Surrogate-model predictions

According to ML-estimated r2SCAN+rVV10, Ta5N6(0001) (P6_3/mcm) on Ca(111) (Fm-3m) has a work of separation of 2.12 J/m².